# Predictions of a model fitted to DFT for materials that may not exist

compound; theory; remark; static dielectric constant
amorphous Ge9Se78Te13; ML-r²SCAN; a learned potential made the glass; 11.3
amorphous C67Hf33 oxide; ML-r²SCAN; a learned potential made the glass; 7.9
amorphous Zr51Al33Ni8Hf8 oxide; ML-r²SCAN; a learned potential made the glass; 18.0
amorphous (B2O3)0.386(Al2O3)0.368(SiO2)0.246; ML-r²SCAN; a learned potential made the glass; 5.26
amorphous (La2O3)0.389(SiO2)0.305(Al2O3)0.137(ZrO2)0.168; ML-r²SCAN; a learned potential made the glass; 17.7
amorphous Ge37Si49Se14; ML-r²SCAN; a learned potential made the glass; 16.3
amorphous Si59Sr41 oxynitride with 37% N; ML-r²SCAN; a learned potential made the glass; 10.2
amorphous (GeO2)0.67(SnO2)0.33; ML-r²SCAN; a learned potential made the glass; 8.8
amorphous (MgO)0.564(B2O3)0.255(P2O5)0.087(SiO2)0.094; ML-r²SCAN; a learned potential made the glass; 6.17
amorphous (SiO2)0.648(BaO)0.253(La2O3)0.099; ML-r²SCAN; a learned potential made the glass; 10.3
amorphous Si45Fe35Ta20 oxide; ML-r²SCAN; a learned potential made the glass; 8.2
amorphous (B2O3)0.527(SiO2)0.473; ML-r²SCAN; a learned potential made the glass; 3.64
amorphous (Al2O3)0.379(SiO2)0.414(TiO2)0.207; ML-r²SCAN; a learned potential made the glass; 8.0
amorphous Ge20As5Se75; ML-r²SCAN; a learned potential made the glass; 8.0
amorphous Ti51B25Si24 oxide; ML-r²SCAN; a learned potential made the glass; 10.7
amorphous (HfO2)0.357(TiO2)0.303(SiO2)0.259(Al2O3)0.081; ML-r²SCAN; a learned potential made the glass; 13.6
amorphous Al63La20N17 oxynitride with 34% N; ML-r²SCAN; a learned potential made the glass; 14.6
amorphous (La2O3)0.484(TiO2)0.387(Al2O3)0.081(Ta2O5)0.048; ML-r²SCAN; a learned potential made the glass; 23.0
amorphous Bi80Nb11Y9 oxide; ML-r²SCAN; a learned potential made the glass; 26.5
amorphous (ZnO)0.478(MgO)0.435(Al2O3)0.087; ML-r²SCAN; a learned potential made the glass; 10.4
amorphous Ge40As12Se48; ML-r²SCAN; a learned potential made the glass; 15.7
amorphous In19Sb23Te51Se7; ML-r²SCAN; a learned potential made the glass; 32.7
amorphous (Y2O3)0.533(BaO)0.361(B2O3)0.107; ML-r²SCAN; a learned potential made the glass; 16.2
amorphous (TeO2)0.71(Bi2O3)0.29; ML-r²SCAN; a learned potential made the glass; 25.6
amorphous Si21C44N16H19 (at.%, ρ = 2.484 g/cm³); ML-r²SCAN; a learned potential made the glass; 9.7
amorphous In56Ag39P5 oxide; ML-r²SCAN; a learned potential made the glass; 16.1
amorphous (Sc2O3)0.527(GeO2)0.473; ML-r²SCAN; a learned potential made the glass; 15.5
amorphous Ag50Zn32W18 oxide; ML-r²SCAN; a learned potential made the glass; 16.2
amorphous Ba0.72Si0.28O0.708N0.381; ML-r²SCAN; a learned potential made the glass; 17.2
amorphous Al7As21Se72; ML-r²SCAN; a learned potential made the glass; 10.1
amorphous (TiO2)0.7(HfO2)0.3; ML-r²SCAN; a learned potential made the glass; 26.6
amorphous Ge13As23Te59Se5; ML-r²SCAN; a learned potential made the glass; 22.9